- VH2/AlAs(001) interface: ML-r2SCAN specific interface energy γi 1.22 J/m²
- Os11CoSi12 [P4/mmm, No. 123]: ML-r2SCAN, quasi-harmonic to first order r²SCAN orientation-averaged coefficient of linear thermal expansion at room temperature 7.3 ppm/°C
- IrB (iridium monoboride) [P2_1/m, No. 11], (310)-oriented surface: ML-r2SCAN work function φ 5.15 eV
- P63/mmc MoS2(0001) on I4/mmm Ba2ZnN2(110): ML-r2SCAN+rVV10 with HSE06 band edges VBO (MoS2 relative to Ba2ZnN2) -0.63 eV
- C8H16N4O5 [P2_1, No. 4], missing H atom: ML-HSE06 (remark: further charges may be stable) (0/−) acceptor level above the valence band 2.41 eV
- TaV2W2Si10 (110) surface [I4/mmm, No. 139]: ML-r2SCAN meta-GGA (r2SCAN) adsorption energy for *F -1.47 eV
- monolayer PdS2 on PtTe: ML-r2SCAN+rVV10 with HSE06 band edges (remark: this method failed a lab check) φBn 0.83 eV
- Al3Ru/a-Al2O3 interface, with 7 interfacial O atoms per nm²: ML-r2SCAN (remark: a learned potential made the glass; this method failed a lab check) Φm,eff 3.74 eV
- SrZr0.25Hf0.75O3/CaZrO3, coherently strained to (001)-oriented NdGaO3: an ML model of a dielectric-dependent hybrid+SOC (remark: this method failed a lab check) VBO (SrZr0.25Hf0.75O3 relative to CaZrO3) -0.04 eV
- Ti5Zr8Si8 [C2/m, No. 12]: ML-r2SCAN intraband plasma frequency 2.01 eV
- SrCrTiO6 [P-1, No. 2]: ML-r2SCAN estimated bandgap 2.31 eV
- Ba9PtRh3Se16 [Imm2]: ML-r2SCAN+rVV10 estimated bandgap 0.00 eV
- FrMgBrCl2 [P1, No. 1]: ML-r2SCAN+U+rVV10 average electron effective mass 0.33 m₀
- ordered Cs0.2Rb0.8Cl [R-3m, No. 166]: ML-r2SCAN+rVV10 effective mass of holes 5.3 m₀
- MgNbAsO6 [P-31c, No. 163]: ML-r2SCAN effective mass of holes 3.6 m₀
- amorphous Ga0.8Zn0.2O1.4 on InAlAs2: ML-r2SCAN with hybrid band edges (remark: a learned potential made the glass; this method failed a lab check) ΔEc (Ga0.8Zn0.2O1.4 relative to InAlAs2) -0.38 eV